Estimates for ideal, clean interfaces

Crystal	Theory	Remark	Result
Cs2PtC2(11-20) with a MgPd(100) overlayer	ML-predicted r²SCAN+rVV10	this method failed a lab check: work of separation	work of separation per unit area 1.18 J m-2
hexagonal Co(10-11) with a CoSi(110) overlayer	ML-predicted r²SCAN+rVV10	-	work of separation per unit area 3.94 J m-2
Ti3InN(110) with a PdAs2(100) overlayer	ML-predicted r²SCAN+rVV10	-	work of separation per unit area 3.46 J m-2
Ni2Si(001) with a Sc2C(0001) overlayer	ML-predicted r²SCAN+rVV10	-	work of separation per unit area 3.68 J m-2
Fm-3m ScB12(100) on Cmcm Gd3NbO7(010)	ML-predicted r²SCAN+rVV10	this method failed a lab check: work of separation	work of separation per unit area 1.4 J m-2
Cmcm TiSi2(010) on P-3m1 CaO2H2(0001)	ML-predicted r²SCAN+rVV10	this method failed a lab check: work of separation	work of separation per unit area 0.65 J m-2
ZrSe2(0001) with a LaSn3(110) overlayer	ML-predicted r²SCAN+rVV10	this method failed a lab check: work of separation	work of separation per unit area 0.9 J m-2
CuZn(110)/Mo-terminated Mo3Si(110) (A15 type) interface	ML-predicted r²SCAN+rVV10	this method has passed no lab check, and failed one on pairs that react	interface separation energy 4.1 J m-2